{"compound": "Al3In2Ga3Bi2O15", "space_group": "P-1", "method": "ML-r2SCAN", "electronic permittivity": 4.07}
{"compound": "LiGeYO4", "space_group": "I-4", "method": "ML-r2SCAN", "electronic permittivity": 3.32}
{"compound": "Eu₂Na₂CBr₂N₈", "space_group": "P2", "method": "ML-r2SCAN", "electronic permittivity by r2SCAN": 4.97}
{"compound": "CrYF₆", "space_group": "Fm3̄m", "method": "ML-HSE06", "electronic permittivity": 2.06}
{"compound": "Al₆Si₂Sb₈Te₃Se₁₄", "space_group": "P2₁/m", "method": "ML-r2SCAN", "electronic permittivity": 9.0}
{"compound": "NbSnBaRbO₆", "space_group": "Pm", "method": "ML-r2SCAN", "electronic permittivity": 4.48}
{"compound": "Bi₂Ga₂AlY₂BO₁₂", "space_group": "R3̄m", "method": "ML-r2SCAN", "electronic permittivity": 4.69}
{"compound": "K2NiF4-type CoLaSrO₄", "space_group": "I4mm", "method": "ML-r2SCAN+U", "electronic permittivity": 5.54}
{"compound": "Cs₃As₄P₃", "space_group": "P2₁/c", "method": "ML-r2SCAN", "electronic permittivity": 5.40}
{"compound": "BiPa₇CaNa₈As₁₄", "space_group": "Pc", "method": "ML-HSE06", "electronic permittivity": 11.3}
{"compound": "Zn₇Sb₂O₁₂", "space_group": "C2/c", "method": "ML-r2SCAN", "electronic permittivity": 4.16}
{"compound": "Dy₄K₅Ge₄O₁₆F", "space_group": "I4̄", "method": "ML-r2SCAN", "electronic permittivity by r2SCAN": 3.24}
{"compound": "Ca2MnMgO5", "space_group": "Pnma", "method": "ML-r2SCAN+U and HSE06", "electronic permittivity": 4.30}
{"compound": "TlSmP2Se6", "space_group": "C2/m", "method": "ML-HSE06", "electronic permittivity": 6.69}
{"compound": "Sn₃K₆HCl₁₁", "space_group": "R3̄", "method": "ML-r2SCAN and HSE06", "electronic permittivity": 2.93}
{"compound": "NaNiGeP3", "space_group": "Pnma", "method": "ML-HSE06", "electronic permittivity": 12.1}